At the ML-r2SCAN+rVV10 with HSE06 band edges level, monolayer phosphorene on AuAl2(111) (remark: this method failed a lab check) shows an electron injection barrier of 0.42 eV.